Machine-learning estimates for possibly hypothetical materials (not first-principles results).

| crystal | space group | system | method | result |
|---|---|---|---|---|
| YHfN2 | No. 123 | (110)-oriented surface | ML-RPBE | E_ads of CO (RPBE) -0.80 eV |
| In2Si12Ni4Ir3Pd6 | No. 38 | (151)-oriented surface | an ML model of the study of adsorption in HSE06+D4 (starting from r2SCAN's structures) | adsorption energy ΔE_H calculated with HSE06+D4 -0.71 eV |